Approximate values from a learned model for known or invented materials.

With ML-DFT-HSE06, we obtain for F_S in PaLiGeS₄ (Imma) (remark: further charges may be stable) an E(+/0) - E_VBM of 1.43 eV.
Calculations on Co on Zr's site in ZnZrN2 (P3m1) with ML-r2SCAN with HSE06 band edges (remark: further charges may be stable) yield an E(+/0) - E_VBM of 0.54 eV.
With ML-r2SCAN+rVV10 with HSE06 band edges, we obtain for F_Se in SSe (P1) (remark: further charges may be stable) an E(+/0) - E_VBM of 0.38 eV.
Calculations on V_N in CaO₂C₂N₂ (C2/c) with ML-DD-RSH-CAM (remark: further charges may be stable) yield an E(+/0) - E_VBM of 4.15 eV.
Calculations on Cl_O in CdMg₂O₃ (P3̄m1) with ML-DFT-HSE06 (remark: further charges may be stable) yield an E(+/0) - E_VBM of 3.72 eV.
With ML-DFT-HSE06, we obtain for Mo_V in aluminium vanadate (P1̄) (remark: further charges may be stable) an E(+/0) - E_VBM of 3.66 eV.
Calculations on W_Nb in lithium triniobate (Cmcm) with ML-DFT-HSE06 (remark: further charges may be stable) yield an E(+/0) - E_VBM of 3.68 eV.
With ML-r2SCAN with HSE06 band edges, we obtain for V_B in strontium borophosphate (P3₂21) (remark: further charges may be stable) an E(+/0) - E_VBM of 1.38 eV.
Calculations on Si_Zn in KZnSiAgTe₄ (P2₁/c) with ML-DFT-HSE06 (remark: further charges may be stable) yield an E(+/0) - E_VBM of 0.52 eV.
Calculations on V_O in GaLa₃O₆ (Ia3̄) with ML-DD-RSH-CAM (remark: further charges may be stable) yield an E(+/0) - E_VBM of 4.29 eV.
Calculations on Er_Ba in AlBaMg₂S₄ (I4̄) with ML-DD-RSH-CAM (remark: further charges may be stable; 4f levels left out) yield an E(+/0) - E_VBM of 2.11 eV.
Calculations on Dy replacing Ru in RuCa₂Na₃O₆ (C2/m) with ML-r2SCAN with HSE06 band edges (remark: further charges may be stable; 4f levels left out) yield an E(+/0) - E_VBM of 0.74 eV.
With ML-DFT-HSE06, we obtain for W_Ta in Ta₂Se₂O₁₁ (C2) (remark: further charges may be stable) an E(+/0) - E_VBM of 3.36 eV.
With ML-r2SCAN with HSE06 band edges, we obtain for La on Ba's site in Ba2ZnN2 (I4/mmm) (remark: further charges may be stable) an E(+/0) - E_VBM of 1.26 eV.
With ML-DFT-HSE06, we obtain for V_F in KO₂F₂ (C2/m) (remark: further charges may be stable) an E(+/0) - E_VBM of 1.52 eV.
Calculations on Ge_Si in Y₂Ba₉Si₆O₂₄ (R3̄) with ML-r2SCAN with HSE06 band edges (remark: further charges may be stable) yield an E(+/0) - E_VBM of 0.73 eV.
Calculations on Sc_Mg in magnesium sulfide (R3m) with ML-DFT-HSE06 (remark: further charges may be stable) yield an E(+/0) - E_VBM of 3.74 eV.
Calculations on Sn_O in WMg₃O₆ (R3̄) with ML-DFT-HSE06 (remark: further charges may be stable) yield an E(+/0) - E_VBM of 3.86 eV.
With ML-DFT-HSE06, we obtain for interstitial H in AgCd2GaSe4 (I-42m) (remark: further charges may be stable) an E(+/0) - E_VBM of 1.43 eV.
Calculations on Si_B in Na₂RbBO₃ (Pmmn) with ML-r2SCAN with HSE06 band edges (remark: further charges may be stable) yield an E(+/0) - E_VBM of 2.37 eV.
Calculations on Lu_Se in lutetium(III) selenide (R3̄c) with ML-DD-RSH-CAM (remark: further charges may be stable) yield an E(+/0) - E_VBM of 2.65 eV.
Calculations on C_Ba in BaSiCO₅ (R3m) with ML-DFT-HSE06 (remark: further charges may be stable) yield an E(+/0) - E_VBM of 2.16 eV.
Calculations on Hᵢ in Hf₃SnO₈ (Immm) with ML-DFT-HSE06 (remark: further charges may be stable) yield an E(+/0) - E_VBM of 4.22 eV.
With ML-DFT-HSE06, we obtain for Y_K in TlKF₄ (P3₁) (remark: further charges may be stable) an E(+/0) - E_VBM of 3.85 eV.
With ML-DD-RSH-CAM, we obtain for Mn_Ti in Ti₂MnS₆ (P3̄1m) (remark: further charges may be stable) an E(+/0) - E_VBM of 0.01 eV.
With ML-DFT-HSE06, we obtain for V_Se in CaPbSe₂ (P4/nmm) (remark: further charges may be stable) an E(+/0) - E_VBM of 1.00 eV.
Calculations on S vacancy in Lu5AlS9 (P-1) with ML-DD-RSH-CAM (remark: further charges may be stable) yield an E(+/0) - E_VBM of 3.02 eV.
With ML-DFT-HSE06, we obtain for Sc_Ga in GaSc₃O₆ (Cmc2₁) (remark: further charges may be stable) an E(+/0) - E_VBM of 0.62 eV.
Calculations on Br_Bi in Bi₂TlO₄Br (P4/mmm) with ML-r2SCAN with HSE06 band edges (remark: further charges may be stable) yield an E(+/0) - E_VBM of 0.99 eV.
Calculations on Rh_Zn in ordered AlZn₂.₂₅Cd₀.₇₅RhO₆ (Imma) with ML-r2SCAN with HSE06 band edges (remark: further charges may be stable) yield an E(+/0) - E_VBM of 1.57 eV.
With ML-r2SCAN with HSE06 band edges, we obtain for W_Nb in scandium niobate (Pnc2) (remark: further charges may be stable) an E(+/0) - E_VBM of 3.81 eV.
Calculations on V_O in yttrium orthoaluminate (Pnma) with ML-r2SCAN with HSE06 band edges (remark: further charges may be stable) yield an E(+/0) - E_VBM of 4.07 eV.